Estimates, from a fitted model

Columns: ML-estimated high-frequency relative permittivity; ML-estimated Young modulus [GPa]; ML-estimated highest phonon frequency [cm⁻¹]; ML-estimated Debye temperature θ_D [kelvin]
Fe$_2$AlErO$_6$ is 4.60, 228, 756, 559
NiPtO3 is 6.7, 216, 645, 413
LaSe$_2$Cl$_{11}$ is 3.69, 16.2, 387, 159
AlRe3O12 is 3.49, 54, 1067, 276
Ta2Fe2O7 is 4.88, 184, 831, 429
Zn0.46Mn0.54In2Se4 is 6.8, 46.3, 251, 197
FeTeO4 is 4.99, 154, 820, 435
Ga$_{1.83}$Fe$_{0.17}$O$_3$ is 3.72, 212, 771, 558
W$_7$Ca$_2$Br$_2$O$_{17}$ is 4.85, 114, 890, 317
Fe$_3$O$_7$Al$_2$ is 4.47, 222, 752, 661
Fe$_{0.61}$Cu$_{0.39}$Cr$_2$S$_4$ is 11.8, 102, 391, 382
Si0.16Ge0.84 is 14.9, 125, 405, 389
Ba$_2$CuF$_2$O$_2$ is 4.10, 107, 487, 316
EuBe2P2 is 9.6, 137, 529, 441
KFeMo$_2$O$_8$ is 3.72, 46.6, 952, 292
Rh$_5$CsS$_8$ (space group C2/m) is 12.0, 114, 424, 309
GeZnF$_6$ is 2.10, 67, 662, 370
Te0.9Se0.1 is 23.7, 41.1, 165, 152
TiYHO$_4$ is 4.22, 155, 1878, 526
Ga$_3$NaO$_9$Zn$_4$ (space group Ama2) is 3.29, 115, 707, 423
CdNd$_2$O$_4$ is 4.34, 125, 561, 344
Ba$_4$SbGaS$_8$ is 5.0, 47.9, 409, 220
NiMnSb$_2$O$_6$ (space group P2$_1$/c) is 4.57, 165, 693, 434
Cu$_3$K$_4$H$_{10}$ is 3.62, 30.3, 1865, 285
Yb$_{0.94}$Lu$_{0.06}$F$_3$ is 2.39, 124, 549, 360
Zr$_2$KTe$_4$Cl$_{25}$ is 3.65, 16.0, 380, 158
Cd$_{0.89}$Zn$_{0.11}$As$_2$ is 11.1, 57, 266, 220
Hf$_3$Ba$_5$H$_{22}$ is 4.56, 64, 1476, 293
SnTlNO$_5$ is 3.51, 39.8, 1382, 214
BaAl$_2$S$_4$ is 4.20, 53, 525, 291
YNdS$_3$ is 6.8, 90, 337, 304
F$_4$Se is 2.45, 17.9, 756, 184